Estimated by a model fitted to DFT

formula	symmetry	system	functional	remark	result
β-Ga2O3	C2/m	O on Ga's site next to Sn on Ga's site	ML-predicted HSE06 hybrid DFT	-	complex binding energy (energy released on pairing) for O(Ga)′′ + Sn(Ga)^• ⇌ (O(Ga)–Sn(Ga))′ 1.14 eV
SiC	P63mc	As migration by the interstitial mechanism, 4H, charge +3	estimated r2SCAN meta-GGA	-	migration barrier 2.46 eV
sphalerite-type CdTe	-	defect pair of a substitutional iodine impurity at the tellurium site and a substitutional arsenic impurity at the tellurium site	ML-HSE06 hybrid DFT	shallow levels aren't counted	(2+/0) thermodynamic transition level above the valence band edge 0 eV
diamond-cubic Ge	Fd-3m, No. 227	defect pair of a hydrogen interstitial and a substitutional zinc impurity	ML-HSE06 hybrid DFT	-	complex binding energy (energy released on pairing) for EF at the CBM 0.5 eV
c-In2O3	-	defect pair of a fluorine interstitial and a substitutional scandium impurity at the indium site	ML-estimated HSE06 hybrid DFT	-	complex binding energy (energy released on pairing) for neutral defects 0.42 eV
β-Si3N4	-	defect pair of a sodium interstitial and a substitutional hafnium impurity at the silicon site	ML-HSE06 hybrid DFT	shallow levels aren't counted	donor ionization energy (+/0) 1.82 eV
TiO2	I41/amd, No. 141	platinum diffusing interstitially, anatase, +4 charge state	ML-HSE06 hybrid DFT	-	migration barrier 1.87 eV
alpha-quartz SiO2	-	defect pair of a substitutional lithium impurity at the silicon site and a substitutional copper impurity at the silicon site	ML-estimated HSE06 hybrid DFT	shallow levels aren't counted	(+/0) thermodynamic transition level above the valence band edge 0.93 eV
monoclinic HfO2	P21/c, No. 14	defect pair of a nitrogen interstitial and a hafnium vacancy defect	surrogate HSE06 hybrid DFT	-	complex binding energy (energy released on pairing) for EF at the CBM -1.14 eV
theta-Al2O3	C2/m	Be on Al's site next to Hf on Al's site	surrogate HSE06 hybrid DFT	-	complex binding energy (energy released on pairing) for EF at the CBM -0.08 eV
ZrO2	P42/nmc, No. 137	zirconium-vacancy-assisted migration of zirconium-site rhenium, tetragonal, -1 charge state	surrogate r2SCAN meta-GGA	-	migration barrier 3.45 eV
hexagonal La2O3	P-3m1, No. 164	defect pair of a substitutional nitrogen impurity at the oxygen site and a substitutional iron impurity at the lanthanum site	estimated HSE06 hybrid DFT	-	complex binding energy (energy released on pairing) for neutral defects 0.63 eV
zincblende GaP	F-43m, No. 216	defect pair of a phosphorus vacancy defect and a substitutional bromine impurity at the phosphorus site	ML-predicted HSE06 hybrid DFT	-	complex binding energy (energy released on pairing) for neutral defects 1.92 eV
wurtzite GaN	P63mc	C on N's site next to interstitial N	ML-HSE06 hybrid DFT	-	complex binding energy (energy released on pairing) for neutral defects 2.59 eV
zincblende InP	-	defect pair of a copper interstitial and a substitutional lithium impurity at the indium site	ML-predicted HSE06 hybrid DFT	shallow levels aren't counted	acceptor ionization energy (0/-) 0.09 eV
diamond (C)	-	defect pair of a fluorine interstitial and a substitutional tellurium impurity	ML-estimated HSE06 hybrid DFT	-	complex binding energy (energy released on pairing) for Te(C)^× + F(i)′ ⇌ (Te(C)–F(i))′ 0.79 eV